# Approximate values from a learned model for materials that may not exist

We ran ML-DFT (r2SCAN) on a-La0.67Hf0.33Ox (remark: a learned potential made the glass) and found that its static dielectric constant is 24.

When a-Si-B-O-N (cation ratio Si:B = 61:39, N/(N+O) = 0.05) is calculated with ML-DFT (r2SCAN) (remark: a learned potential made the glass), the static dielectric constant is 3.7.

We ran ML-DFT (r2SCAN) on amorphous Li40Ca36P13Si11 oxide (remark: a learned potential made the glass) and found that its static dielectric constant is 10.

When amorphous Ag49In43Ge8 oxide is calculated with ML-DFT (r2SCAN) (remark: a learned potential made the glass), the static dielectric constant is 16.

When a-As–P–Te–Se (6 at.% As, 5 at.% P, 18 at.% Te and 71 at.% Se) is calculated with ML-DFT (r2SCAN) (remark: a learned potential made the glass), the static dielectric constant is 14.

When a-Nb0.5Hf0.27Ti0.23Ox is calculated with ML-DFT (r2SCAN) (remark: a learned potential made the glass), the static dielectric constant is 23.

When a-Hf-Y-O-N (cation ratio Hf:Y = 71:29, N/(N+O) = 0.28) is calculated with ML-DFT (r2SCAN) (remark: a learned potential made the glass), the static dielectric constant is 22.

We ran ML-DFT (r2SCAN) on a-Si-Zr-O-N (cation ratio Si:Zr = 67:33, N/(N+O) = 0.53) (remark: a learned potential made the glass) and found that its static dielectric constant is 12.

We ran ML-DFT (r2SCAN) on a-Si0.69P0.31Ox (remark: a learned potential made the glass) and found that its static dielectric constant is 4.1.

We ran ML-DFT (r2SCAN) on a-Zn0.41Ge0.33Si0.17W0.09Ox (remark: a learned potential made the glass) and found that its static dielectric constant is 9.

When a-In–Si–Te (13 at.% In, 32 at.% Si and 55 at.% Te) is calculated with ML-DFT (r2SCAN) (remark: a learned potential made the glass), the static dielectric constant is 14.

When amorphous Si58Zn22Zr20 oxide is calculated with ML-DFT (r2SCAN) (remark: a learned potential made the glass), the static dielectric constant is 8.

When a-La0.45Al0.31Ge0.24Ox is calculated with ML-DFT (r2SCAN) (remark: a learned potential made the glass), the static dielectric constant is 15.

We ran ML-DFT (r2SCAN) on a-SiCaYOx (Si:Ca:Y = 82:10:8) (remark: a learned potential made the glass) and found that its static dielectric constant is 5.5.

When a-As–Te–Se (5 at.% As, 42 at.% Te and 53 at.% Se) is calculated with ML-DFT (r2SCAN) (remark: a learned potential made the glass), the static dielectric constant is 22.

We ran ML-DFT (r2SCAN) on amorphous aluminum lanthanum oxide (La/(Al+La) = 0.19) (remark: a learned potential made the glass) and found that its static dielectric constant is 12.

When a-Ag–Ge–Te (39 at.% Ag, 17 at.% Ge and 44 at.% Te) is calculated with ML-DFT (r2SCAN) (remark: a learned potential made the glass), the static dielectric constant is 26.

When a-Ge–Sb–Te (37 at.% Ge, 35 at.% Sb and 28 at.% Te) is calculated with ML-DFT (r2SCAN) (remark: a learned potential made the glass), the static dielectric constant is 37.

We ran ML-DFT (r2SCAN) on amorphous Si92Fe8 oxide (remark: a learned potential made the glass) and found that its static dielectric constant is 4.0.

We ran ML-DFT (r2SCAN) on amorphous S85W15 oxide (remark: a learned potential made the glass) and found that its static dielectric constant is 7.3.

When a-Si–Sb (37 at.% Si and 63 at.% Sb) is calculated with ML-DFT (r2SCAN) (remark: a learned potential made the glass), the static dielectric constant is 24.

When a-Bi-B-O-N (cation ratio Bi:B = 84:16, N/(N+O) = 0.35) is calculated with ML-DFT (r2SCAN) (remark: a learned potential made the glass), the static dielectric constant is 26.

When a-Si0.64Sn0.22W0.14Ox is calculated with ML-DFT (r2SCAN) (remark: a learned potential made the glass), the static dielectric constant is 5.9.

When a-W0.37Zn0.37In0.26Ox is calculated with ML-DFT (r2SCAN) (remark: a learned potential made the glass), the static dielectric constant is 13.